Machine-learning estimates, not calculations

P6/mmm TiB2(10-11)/P-31c Ti3O(0001) interface by ML-r2SCAN+rVV10 => work of separation 4.72 J/m^2
P4/nmm BaHfN2(001) on C2/m Al2O3(100) by ML-r2SCAN+rVV10 => work of separation 0.71 J/m^2
Pnma Ni3B(010)/Fm-3m Ni(111) interface by ML-r2SCAN+rVV10 => work of separation 4.88 J/m^2
I-43m Pd16S7(110)/P42/mnm RuO2(100) interface by ML-r2SCAN+rVV10 => work of separation 1.76 J/m^2
Fm-3m Pb(100)/P2/c ScNbO4(110) interface by ML-r2SCAN+rVV10 (remark: this method failed a lab check: work of separation) => work of separation 0.37 J/m^2
I4/mcm TiSb2(101) on Pm-3m MgAg(110) by ML-r2SCAN+rVV10 => work of separation 1.63 J/m^2
C2221 BaNb2O6(010)/F-43m GaSb(110) interface by ML-r2SCAN+rVV10 => work of separation 0.67 J/m^2
I-42d MgSiAs2(101)/Pca21 PtGeSe(010) interface by ML-r2SCAN+rVV10 => work of separation 0.76 J/m^2
R-3m PdCoO2(01-15)/Fm-3m ScSe(100) interface by ML-r2SCAN+rVV10 => work of separation 2.87 J/m^2
P63/mmc MnSb(10-10)/Fm-3m La(111) interface by ML-r2SCAN+rVV10 => work of separation 2.31 J/m^2
TiAl-ended Ti3AlC(001) covered by RuAl(110) by ML-r2SCAN+rVV10 (remark: this method has passed no lab check, and failed one on pairs that react) => work of separation 3.93 J/m^2
Pm-3m TmTl(111)/F-43m BN(111)B interface by ML-r2SCAN+rVV10 (remark: this method failed a lab check: work of separation) => work of separation 3.05 J/m^2
Cmce Ga(111)/P4/mbm Mo3B2(201) interface by ML-r2SCAN+rVV10 => work of separation 2.87 J/m^2
C2/m TaAs2(20-1)/P-3m1 ZrS2(0001) interface by ML-r2SCAN+rVV10 (remark: this method failed a lab check: work of separation) => work of separation 0.37 J/m^2
Pnma Cr3C2(100)/P-43m Cu3VSe4(100) interface by ML-r2SCAN+rVV10 (remark: this method failed a lab check: work of separation) => work of separation 1.99 J/m^2
I41/amd YSi2(001) on I4/mcm CsN3(100) by ML-r2SCAN+rVV10 (remark: this method failed a lab check: work of separation) => work of separation 0.39 J/m^2
P4/mbm Hf3Si2(110)/I4/mmm HfH2(112) interface by ML-r2SCAN+rVV10 => work of separation 2.95 J/m^2
Sr(111) on Ta2O5(100) (B-type pentoxide structure) by ML-r2SCAN+rVV10 (remark: this method failed a lab check: a work of adhesion's change between two substrates) => work of separation 1.35 J/m^2
P42/mnm IrO2(100) on Fm-3m DyH2(111) by ML-r2SCAN+rVV10 => work of separation 4.16 J/m^2
Pm-3m NbIr3(110) on Pnma YScO3(110) by ML-r2SCAN+rVV10 (remark: this method failed a lab check: work of separation) => work of separation 1.92 J/m^2
P-6m2 NbN(10-10) on Pmmm KAuO2(010) by ML-r2SCAN+rVV10 (remark: this method failed a lab check: work of separation) => work of separation 0.45 J/m^2
I41/amd WB(001)/P-3m1 Ta2C(0001) interface by ML-r2SCAN+rVV10 => work of separation 5.94 J/m^2
P63/mmc Zr3Al3C5(0001)/Pmmn Cu3Al(100) interface by ML-r2SCAN+rVV10 => work of separation 2.53 J/m^2
R-3c InF3(01-12)/Pm-3m KMgH3(110) interface by ML-r2SCAN+rVV10 => work of separation 1.8 J/m^2